Output of a DFT surrogate for real and hypothetical materials (not calculations).

compound, symmetry, method, electron effective mass m* [m_0]
C8H12Li2N2O13, No. 11, ML-r2SCAN+rVV10, 4.9
Cs5Ba2SrSbO8, No. 12, ML-r²SCAN, 0.50
HgMoON2, No. 148, ML-r²SCAN, 0.91
orthorhombic yttrium orthochromite, -, ML-r2SCAN+U, 1.41
Li3Mn8Fe2Te4O27, No. 1, ML-r2SCAN+U, 2.67
Rb3Nb2Br9, No. 194, ML-r2SCAN+rVV10, 8.2
C7H8Cl3N4ORe, No. 2, ML-r2SCAN+rVV10, 10.4
Sr8Mg4Ni3O15, R-3m, ML-r2SCAN+U, 8.3
CsTl2InI4, P2/m, ML-r2SCAN+rVV10, 0.35
SbAu3S2I4O2, No. 15, ML-r2SCAN+rVV10, 0.54
Cs3KHf2O6, No. 11, ML-r²SCAN, 0.51
KCeHf3V2O13, No. 15, ML-r2SCAN+U, 5.2
Sc2NbSbO7, No. 74, ML-r2SCAN+U, 1.35
Ca2AlF7, No. 62, ML-r2SCAN+rVV10, 0.59
Al2SeF4, No. 63, ML-r2SCAN+rVV10, 0.48
Ga3CuAg2I6Br6, P21/c, ML-r2SCAN+rVV10, 0.43
BaCaPrBiO6, No. 2, ML-r²SCAN, 0.76
TiSi6(BH4)4F24, C2, ML-r²SCAN, 39
Na3Cr2P3O12, No. 9, ML-r²SCAN, 6.1
SrNiH6, No. 166, ML-r²SCAN, 0.50
Ca3YAg3PbSe7, No. 148, ML-r2SCAN+rVV10, 0.43
Sc2ZnO4, No. 12, ML-r2SCAN+rVV10, 0.73
K3Ta2MoO9, No. 12, ML-r2SCAN+U, 0.62
BaCuNbS4, No. 82, ML-r2SCAN+rVV10, 1.97
Ba3V2S8, No. 15, ML-r²SCAN, 3.3
C15H15FAs4O4, No. 2, ML-r2SCAN+rVV10, 4.9
HfZrBr8, No. 3, ML-r2SCAN+rVV10, 4.1
Te2H10C14SeF10, C2/m, ML-r2SCAN+rVV10, 2.13
Ti7V8Ag8GeO40, No. 19, ML-r²SCAN, 4.7
Ba4Sn3Ge3Sb12, No. 62, ML-r2SCAN+rVV10, 0.35
Cd3O2(TeO3), No. 2, ML-r2SCAN+rVV10, 0.87
Cs2Na2ThO4, No. 12, ML-r²SCAN, 0.54